Surrogate-model predictions

Crystal	Symmetry	System	Functional	Result
rutile SnO2	-	N_O-Ti_Sn pair	ML-predicted HSE06	binding energy for N_O(-1) + Ti_Sn(0) → N_O–Ti_Sn(-1) -0.02 eV
diamond cubic Si	Fd-3m	In on Si's site next to interstitial vanadium (V, which isn't a vacancy)	ML-predicted DFT-HSE06	binding energy (positive if they attract) (In_Si(-1) + vanadium_i(+2) → In_Si–vanadium_i(+1)) 1.12 eV
bixbyite In2O3	Ia-3	Sr on In's site next to Zn on In's site	ML-estimated HSE06	energy lowering upon pairing, Sr_In(0) + Zn_In(+1) → Sr_In–Zn_In(+1) 1.1 eV
monoclinic ZrO2	-	pair made of Be incorporated on the Zr sublattice and vanadium at an interstitial site	surrogate hybrid DFT (HSE06)	pairing energy for Be_Zr′′ + vanadium_i^{×} -> (Be_Zr-vanadium_i)′′ (positive = bound) 1.06 eV
bixbyite Sc2O3	-	nearest-neighbor pair of P in place of one Sc atom and Hf on the Sc site	ML-estimated HSE06	association energy for Hf_Sc(+1) + P_Sc(+2) → Hf_Sc–P_Sc(+3) -0.07 eV
4H-SiC	P63mc	Be substituting for Si paired with substitutional Sb on the Si sublattice	ML-predicted HSE06	binding energy in the neutral charge state 3.4 eV
beta-Ga2O3	C2/m	arsenic replacing a gallium atom next to arsenic on the oxygen site	surrogate HSE06	pair binding energy (As_Ga(+2) + As_O(+5) → As_Ga–As_O(+7)) -2.14 eV
α-quartz SiO2	-	B substituting for Si adjacent to the N interstitial	estimated HSE06	stabilization energy of the pair in B_Si(0) + N_i(+2) → B_Si–N_i(+2) 2.66 eV
zircon-type ZrSiO4	-	La_Si-Ti_Si pair	ML-predicted HSE06	binding energy for La_Si(0) + Ti_Si(0) → La_Si–Ti_Si(0) 0.27 eV
molybdenite (MoS2)	P63/mmc	nearest-neighbor pair of a P_S substitution and Ga substituting for S	ML-HSE06	binding energy of the pair in charge state -1 0.37 eV
cubic ZnTe	-	Te vacancy adjacent to the Co interstitial	ML-estimated HSE06	energy lowering upon pairing, v_Te(0) + Co_i(-1) → v_Te–Co_i(-1) 0.82 eV
alpha-Al2O3	R-3c	Sn substituting for Al and the H interstitial on neighbouring sites	estimated HSE06	complex binding energy with E_F at the conduction band's bottom 0.3 eV
zinc-blende AlAs	F-43m	1NN complex of C occupying one As site with a single Mn interstitial	ML-HSE06	binding energy (positive if they attract) (C_As(-1) + Mn_i(+1) → C_As–Mn_i(0)) 0.72 eV
zinc-blende InP	-	Cl_i-K_i complex	ML-estimated HSE06	binding energy (positive if they attract) (Cl_i(+1) + K_i(+1) → Cl_i–K_i(+2)) -0.06 eV
InGaZnO4	P2/m	1NN complex of the In vacancy with the O_i defect, an ordered alloy	surrogate HSE06	binding energy (positive if they attract) (v_In(-1) + O_i(0) → v_In–O_i(-1)) 2.13 eV
monoclinic HfO2	-	Si_O substitution beside substitutional Lu on the Hf sublattice	surrogate HSE06	binding energy in the neutral charge state 2.98 eV
β-Si3N4	-	interstitial Li next to one Si atom in place of a host N atom	ML-predicted HSE06	binding energy (positive if they attract) (Si_N(-1) + Li_i(+1) → Si_N–Li_i(0)) 1.12 eV
wurtzite GaN	-	V_Ga vacancy next to an extra, interstitial beryllium atom	ML-estimated HSE06	complex binding energy, v_Ga(-2) + Be_i(+2) → v_Ga–Be_i(0) 4.72 eV
quartz-type GeO2	-	sulfur on the oxygen site next to an extra, interstitial chlorine atom	ML-predicted HSE06	binding energy of the +1 complex 0.76 eV
tungstenite (WS2)	P63/mmc	In on W's site next to Sn on W's site	estimated HSE06	binding energy of the pair in charge state -3 -0.78 eV
zinc-blende GaP	F-43m	C_P-Zr_Ga complex	estimated HSE06	binding energy of the 0 complex 0.6 eV
wurtzite BeO	-	Be_O-Mo_Be complex	surrogate HSE06	complex binding energy with E_F at mid-gap 4.93 eV
rock-salt MgO	-	Zr_Mg substitutional defect with F at a site normally held by O as its nearest neighbour	ML-estimated HSE06	fixed-charge binding energy (q = +3) -1.12 eV
zinc-blende ZnSe	F-43m	O interstitial beside Lu substituting for Zn	ML-predicted HSE06	binding energy with the Fermi level at the valence band's top 0.28 eV